At the ML-HSE06 level, monoclinic KYbGa4H16 (C2/c) shows an electronic polarisability of 26.2 Å³ per formula unit.
According to ML-r2SCAN, hexagonal In3YCa2Ge3 (P-6m2) has a reflectance (450 nm) of 56.6 %.
At the ML-r2SCAN level, monoclinic Cu3Ni2Ba4 (C2/m) shows a reflectance (550 nm) of 48.9 %.
At the ML-r2SCAN level, monoclinic AgPoO3 (P21/m) shows a vibrational free energy (200 K) of 30.7 meV/atom.
According to ML-r²SCAN+rVV10, a film of hexagonal Nb2GaC(0001) on tetragonal TlInSe2(100) has a shortest distance across of 2.55 Å.
According to ML-r²SCAN+rVV10, monoclinic AgNi3As3 (C2/m) has a spin polarisation of current of 18 %.
At the ML-r2SCAN level, trigonal Pt2Ir7 (P-31m) shows a plasmonic quality −ε1/ε2 at 633 nm of 0.81.
At the ML-r2SCAN level, tetragonal UAsP (P4/nmm) shows a states at Fermi level of 0.425 per eV per atom.